Output of a DFT surrogate for known or invented materials (not first-principles results)

intermetallic Ta$_3$Rh$_4$Au (Pc) / ML-r2SCAN / permittivity at 633 nm (ε1) 10
lanthanum thorium carbide (La$_2$Th$_2$C$_3$) (R-3m) / ML-r2SCAN / permittivity at 633 nm (ε1) 6
barium magnesium zinc antimonide (Ba$_2$MgZn$_3$Sb$_3$) (P4/mbm) / ML-r2SCAN / permittivity at 633 nm (ε1) 10
lanthanum silver manganese oxide (La$_3$AgMn$_4$O$_{12}$) (P2) / ML-r²SCAN+U / permittivity at 633 nm (ε1) 2
Ni2Pd11Sn3 (P4/mmm) / ML-r2SCAN / permittivity at 633 nm (ε1) -9
Mg2Co2CuAsPt2 (F-43m) / ML-r2SCAN / permittivity at 633 nm (ε1) -5
zirconium iridium germanide (ZrIrGe) (Pnma) / ML-r2SCAN / permittivity at 633 nm (ε1) 8
yttrium copper tin silicide (Y$_2$Cu$_4$SnSi$_3$) (P-4m2) / ML-r2SCAN / permittivity at 633 nm (ε1) 4